Q: What does ML-r²SCAN give for Ge13H19Cl2NO (Immm)?
A: The r2SCAN band gap before spin-orbit correction is 2.22 eV.

Task: estimate the ML-r2SCAN+rVV10 with HSE06 band edges result for a PtSe2 (0001) (P-3m1) contact to ZrCoBi (110) (F-43m) (remark: this method failed a lab check).
Answer: p-SBH 0.73 eV

Q: What does ML-r2SCAN with HSE06's shift give for amorphous Pd71Ta17Si12 oxide (remark: a learned potential made the glass; this method failed a lab check)?
A: The RI at 633 nm is 2.146.

Task: estimate the ML-r2SCAN+U result for Ni2GaAsO6 (R3).
Answer: constant-volume specific heat capacity at 298 K 0.509 J/g·K

Q: What does ML-r²SCAN give for Ni9Be2Ge2As2 (#42)?
A: The Im(ε) at 633 nm is 18.8.

Task: estimate the ML-r²SCAN result for the (111) surface of SiTiO4 (P-1).
Answer: occupied surface-state energy referenced to the valence band top 0.68 eV

Task: estimate the ML-r2SCAN+U result for Cs2Sc2CoSnO8 (#2) (absolute temperature 300 K).
Answer: phonon frequency below which 90% of the heat is carried 305 cm^-1

Task: estimate the ML-r2SCAN+rVV10 result for Y3AsTe2 (#71).
Answer: lowest plasmon energy 3.5 eV